Machine-learning estimates, not calculations

cuprite Cu₂O, hafnium interstitial migration, 1+ charge state by surrogate HSE06 => migration barrier 1.07 eV
fcc Ni, v_{Ni}-mediated Pt_{Ni} diffusion by ML-estimated r2SCAN => migration barrier 1.42 eV
monoclinic Ga₂O₃, defect pair of selenium replacing oxygen and carbon at an interstitial site by ML-HSE06 => binding energy (positive if they attract) (Se_O(0) + C_i(+2) → Se_O–C_i(+2)) 0.06 eV
zinc-blende GaAs (#216), defect pair of hafnium replacing gallium and oxygen at an interstitial site by ML-estimated HSE06 => binding energy (positive if they attract) (between neutral defects) 0.36 eV
4H-SiC (#186), defect pair of phosphorus replacing silicon and tungsten replacing carbon by ML-HSE06 (remark: shallow levels aren't counted) => transition level below conduction band (+2/+1) 1.63 eV
wurtzite AlN (#186), defect pair of magnesium replacing aluminum and tin replacing aluminum by surrogate HSE06 => binding energy (positive if they attract) (Mg_Al(-1) + Sn_Al(+1) → Mg_Al–Sn_Al(0)) 0.56 eV
2H-WS2 (P63/mmc), C on S's site next to Se on S's site by surrogate HSE06 => binding energy (positive if they attract) (Fermi level at the conduction band's bottom) 0.05 eV
diamond cubic Si, defect pair of a substitutional phosphorus atom and chromium at an interstitial site by surrogate HSE06 => binding energy (positive if they attract) (P_Si(+1) + Cr_i(0) + e⁻ → P_Si–Cr_i(0)) 0.16 eV
θ-Al₂O₃ (#12), defect pair of potassium replacing aluminum and zinc replacing aluminum by estimated HSE06 => binding energy (positive if they attract) (K_Al(+1) + Zn_Al(+1) → K_Al–Zn_Al(+2)) 0.71 eV
wurtzite ZnO (P63mc), interstitial K next to interstitial Zn by surrogate HSE06 => binding energy (positive if they attract) (K_i(+1) + Zn_i(+2) + 2 e⁻ → K_i–Zn_i(+1)) -0.39 eV
C (#227), silver–vacancy pair by estimated HSE06 (remark: shallow levels aren't counted) => transition level above valence band (-2/-3) 4.2 eV
rutile GeO₂ (#136), defect pair of carbon replacing oxygen and tungsten replacing germanium by ML-predicted HSE06 (remark: shallow levels aren't counted) => transition level above valence band (+8/+6) 0.18 eV